- BeCuIBrCl2O2 [Pm]: ML-r2SCAN+U+rVV10 mean electron effective mass 3.8 electron masses
- Ba2PbHgO6 [P-1]: ML-r²SCAN mean electron effective mass 0.65 electron masses
- AgC3ON3 [Pbca]: ML-r²SCAN mean electron effective mass 4.3 electron masses
- RbKSiSeO2 [C2/m]: ML-r2SCAN+rVV10 mean electron effective mass 0.41 electron masses
- Rb2BiCeTe4 [P2/m]: ML-r2SCAN+rVV10 mean electron effective mass 0.68 electron masses
- Ba2Ca2MnNiF14 [C2/c]: ML-r2SCAN+U mean electron effective mass 21.3 electron masses
- Ba3Sr2Ca5Nb10O35 [C2]: ML-r²SCAN mean electron effective mass 1.00 electron masses
- PF3 [P213]: ML-r²SCAN mean electron effective mass 3.1 electron masses
- Cu3Hf2Cl14 [P-1]: ML-r²SCAN mean electron effective mass 17.4 electron masses
- Cs2PtF6 [Fm-3m]: ML-r²SCAN mean electron effective mass 4.1 electron masses
- Zn5Co2PO10 [R-3]: ML-r2SCAN+U mean electron effective mass 1.13 electron masses
- Na2HfWO6 [R-3]: ML-r²SCAN mean electron effective mass 0.75 electron masses